Properties predicted by machine learning for known or invented materials:

When a Ga interstitial in Cr₂GaRbO₈ (space group C2/m, monoclinic) is calculated with ML-r2SCAN with HSE06 band edges (remark: further charges may be stable), the transition level above valence band (+1/0) is 2.73 eV. We ran ML-r2SCAN+rVV10 on amorphous Zr46Al31Sn23 oxide (remark: a learned potential made the glass) and found that its Young's modulus is 141 GPa.